Estimates from a network trained on simulations for materials that may not exist (not first-principles results):

- LaMn₂In₂ (#123): ML-r2SCAN best-axis ρλ 21.6 ×10⁻¹⁶ Ω m²
- Hf₄Ni₃Pt₆Rh₄ (#2): ML-r2SCAN best-axis ρλ 14.3 ×10⁻¹⁶ Ω m²
- ZnPdCu₆ (#12): ML-r2SCAN best-axis ρλ 7.9 ×10⁻¹⁶ Ω m²
- Sc₂Ni₅Ge₄ (#69): ML-r2SCAN best-axis ρλ 12.0 ×10⁻¹⁶ Ω m²
- HfVSn₄ (#140): ML-r2SCAN best-axis ρλ 20.4 ×10⁻¹⁶ Ω m²
- Fe3Co4Sn2 (P-3m1): ML-r2SCAN best-axis ρλ 11.1 ×10⁻¹⁶ Ω m²
- Mg₃Rh₂AuIn₃ (#189): ML-r2SCAN best-axis ρλ 14.3 ×10⁻¹⁶ Ω m²
- La₆Sm₃Gd₄Y₂Ga₁₅ (#69): ML-r2SCAN best-axis ρλ 28.3 ×10⁻¹⁶ Ω m²
- Ce₅Mn₂Rh₅Au₃ (#6): ML-r2SCAN best-axis ρλ 25.1 ×10⁻¹⁶ Ω m²
- Ca4Zr4CuPtRh3 (F222): ML-r2SCAN best-axis ρλ 20.3 ×10⁻¹⁶ Ω m²
- LaPd2In (Pmma): ML-r2SCAN best-axis ρλ 16.3 ×10⁻¹⁶ Ω m²
- Ca₂YAl₄Ga₂Fe₃ (#187): ML-r2SCAN best-axis ρλ 23.3 ×10⁻¹⁶ Ω m²
- MoRh4Pt2 (P1): ML-r2SCAN best-axis ρλ 9.7 ×10⁻¹⁶ Ω m²
- Fe₃B₂Ga₈ (#65): ML-r2SCAN best-axis ρλ 20.4 ×10⁻¹⁶ Ω m²
- MgZn₁₃ (#12): ML-r2SCAN best-axis ρλ 12.3 ×10⁻¹⁶ Ω m²
- WGeSi (#129): ML-r2SCAN best-axis ρλ 39.7 ×10⁻¹⁶ Ω m²
- Y3Fe8Zn (R3m): ML-r2SCAN best-axis ρλ 21.8 ×10⁻¹⁶ Ω m²
- CoRuSiP (#166): ML-r2SCAN best-axis ρλ 16.0 ×10⁻¹⁶ Ω m²
- Hf₆PS₃Se₂ (#12): ML-r²SCAN+rVV10 best-axis ρλ 13.9 ×10⁻¹⁶ Ω m²
- IrPd₅Zn₆ (#65): ML-r2SCAN best-axis ρλ 11.3 ×10⁻¹⁶ Ω m²
- ordered Ba₃Mg₀.₅Zn₇.₅Ag₂ (#160): ML-r2SCAN best-axis ρλ 23.2 ×10⁻¹⁶ Ω m²
- ordered Zr₀.₅Ti₀.₅Ta₂ (#10): ML-r2SCAN best-axis ρλ 6.81 ×10⁻¹⁶ Ω m²
- Zr6BeAs2 (I-4m2): ML-r2SCAN best-axis ρλ 14.7 ×10⁻¹⁶ Ω m²
- Sc₂Y₃Au₄ (#14): ML-r2SCAN best-axis ρλ 25.1 ×10⁻¹⁶ Ω m²